Estimates from a network trained on simulations for possibly hypothetical materials

We ran ML-r2SCAN+rVV10 on the TaNi3(010) [Pmmn]/CaO(100) [Fm-3m] interface (remark: this method failed a lab check) and found that its work of separation is 1.66 J m-2.

We ran ML-r2SCAN+rVV10 on the ScAl3C3(0001) [P6_3/mmc]/W(100) [Pm-3n] interface (remark: this method failed a lab check) and found that its work of separation is 3.78 J m-2.

When the NiO(100) [Fm-3m]/Ba2SnO4(001) [I4/mmm] interface is calculated with ML-r2SCAN+rVV10 (remark: this method failed a lab check), the work of separation is 1.03 J m-2.

We ran ML-r2SCAN+rVV10 on the Y2BiO2(103) [I4/mmm]/TaN(100) [Fm-3m] interface, lattice match 2 (remark: this method failed a lab check) and found that its work of separation is 1.45 J m-2.

We ran ML-r2SCAN+rVV10 on the CdS(110) [F-43m]/BaTe2(112) [I4/mcm] interface (remark: this method failed a lab check) and found that its work of separation is 0.67 J m-2.

When the Ti3SiC2(0001) [P6_3/mmc]/GaSb(100) [F-43m] interface is calculated with ML-r2SCAN+rVV10 (remark: this method failed a lab check), the work of separation is 3.14 J m-2.

When R-3m Al4C3(0001) on P3121 GaAsO4(0001) is calculated with ML-r2SCAN+rVV10 (remark: this method failed a lab check), the work of separation is 1.49 J m-2.

When the SiO2(110) [I-42d]/BaTiO3(100) [P4mm] interface is calculated with ML-r2SCAN+rVV10 (remark: this method failed a lab check), the work of separation is 1.90 J m-2.

When the Bi2Ru2O7(100) [Fd-3m]/Ta2Si(112) [I4/mcm] interface is calculated with ML-r2SCAN+rVV10 (remark: this method failed a lab check), the work of separation is 4.55 J m-2.

When the Ga2O3(01-12) [R-3c]/Ba2ZnN2(110) [I4/mmm] interface is calculated with ML-r2SCAN+rVV10 (remark: this method failed a lab check), the work of separation is 1.48 J m-2.

When P4/mmm NbIr(100) on Pm-3m CoGa(110) is calculated with ML-r2SCAN+rVV10 (remark: this method failed a lab check), the work of separation is 4.17 J m-2.

When the MgTe2(110) [Pa-3]/AlP(110) [F-43m] interface is calculated with ML-r2SCAN+rVV10 (remark: this method failed a lab check), the work of separation is 0.74 J m-2.

When the LaNi2(100) [Fd-3m]/Si3N4(10-10) [P31c] interface is calculated with ML-r2SCAN+rVV10 (remark: this method failed a lab check), the work of separation is 3.33 J m-2.

When the CaAg(010) [Cmcm]/RbLuS2(0001) [R-3m] interface is calculated with ML-r2SCAN+rVV10 (remark: this method failed a lab check), the work of separation is 0.18 J m-2.

We ran ML-r2SCAN+rVV10 on the Cu(110) [Fm-3m]/Te(10-10) [P3_121] interface, lattice match 2 (remark: this method failed a lab check) and found that its work of separation is 1.72 J m-2.

When the BaTe3(001) [P-42_1m]/BN(110) [F-43m] interface is calculated with ML-r2SCAN+rVV10 (remark: this method failed a lab check), the work of separation is 0.26 J m-2.